Machine-learning estimates for real and hypothetical materials (not calculations).

With ML-r²SCAN with HSE06's shift, we obtain for amorphous Ta-Al-O (cation ratio Ta:Al = 71:29) (remark: a learned potential made the glass; this method failed a lab check) a predicted Tauc gap of 4.79 eV.

With ML-r²SCAN with HSE06 band edges, we obtain for a Se vacancy (V(Se)) in NaFeSe2 (space group #156) (growth conditions most conducive to defect formation) (remark: further charges may be stable) a formation energy (EF = Eg/2) of 1.40 eV.

With ML-r²SCAN+rVV10, we obtain for Bi2Te3 monolayer supported on ZrC (100) an unrelaxed work of separation W_sep of 0.51 J/m^2.

With ML-DFT (r2SCAN), we obtain for Ir2MnGa (space group #12) a predicted band gap of 0.00 eV.

With an ML model of a dielectric-dependent hybrid+SOC, we obtain for the LaAl0.5Sc0.5O3–AgNbO3 heterointerface on SrTiO3(001) (remark: this method failed a lab check) a valence band offset (first layer relative to the second layer) of -1.00 eV.

With ML-DFT (r2SCAN), we obtain for an isolated S solute atom in Ti (space group #194) a solution enthalpy referenced to the pure solute element of -1.33 eV.

With ML-r²SCAN with hybrid band edges, we obtain for the Zr0.7Er0.3O1.85/SiGe interface (remark: a learned potential made the glass; this method failed a lab check; 4f levels left out) a conduction-band offset ΔEc (insulator relative to the semiconductor) of 1.75 eV.

Calculations on amorphous Ta43In31Fe26 oxide with ML-DFT (r2SCAN) (remark: a learned potential made the glass) yield a static relative permittivity of 17.5.

Calculations on amorphous Hf59Ge18Mg15Bi8 oxide with ML-DFT (r2SCAN) (remark: a learned potential made the glass) yield a static relative permittivity of 16.6.

With ML-r²SCAN with HSE06 band edges, we obtain for CoIn3 on c-BN(001) (remark: this method failed a lab check) a Schottky barrier Φn of 3.11 eV.

With ML-r²SCAN+rVV10, we obtain for La2CoTiS5 (space group #58) an enthalpy of formation of -1.90 eV/atom.

With ML-DFT (r2SCAN), we obtain for Pt in Al at 400 K a GB segregation free energy of -0.58 eV.

With ML-DFT (r2SCAN), we obtain for Ni3Ir on amorphous ZrO2 (remark: a learned potential made the glass; this method failed a lab check) an effective work function of 4.46 eV.

With ML-DFT (r2SCAN), we obtain for an Ag/GaN (0001) Schottky contact a specific interfacial energy of 1.65 J/m^2.

Calculations on cubic Ag (111) on cubic Tl2PtCl6 (111) with ML-r²SCAN+rVV10 with HSE06 band edges (remark: this method failed a lab check) yield a Schottky barrier Φn of 0.32 eV.

With ML-DFT (r2SCAN), we obtain for a dilute Zr solute in Ta (space group Im-3m) a solution enthalpy referenced to the pure solute element of 0.67 eV.

Calculations on MoTe2 monolayer supported on NiAl (110) with ML-r²SCAN+rVV10 yield an unrelaxed work of separation W_sep of 0.78 J/m^2.

Calculations on a (10-11)-oriented surface of Hf4IrC3 (space group #194) with ML-DFT (r2SCAN) yield a specific surface energy of 2.30 J/m^2.

With ML-DFT (r2SCAN), we obtain for a Sr/InGaP2 (001) Schottky contact a specific interfacial energy of -2.50 J/m^2.

With ML-DFT (r2SCAN), we obtain for K4AlSe3 (space group C2/m) a lattice contribution to the thermal conductivity at room temperature (directional average, single isotope per element, r2SCAN + BTE) of 0.52 W/(m·K).

With ML-r²SCAN and r²SCAN+rVV10, we obtain for Ba19Al6Se26S2 (space group #111) a static dielectric constant ε0 of 12.4.

Calculations on TiNbV3Au2N (space group #8) with ML-DFT (r2SCAN) yield a mean linear CTE at room temperature of 8.3 10⁻⁶/K.

With ML-r²SCAN+rVV10 with HSE06 band edges, we obtain for ZnF2 (110) with a Ni (001) overlayer a Schottky barrier Φn of 1.71 eV.

With ML-hybrid DFT (HSE06), we obtain for PbGeO4 (space group #60) a predicted band gap of 1.38 eV.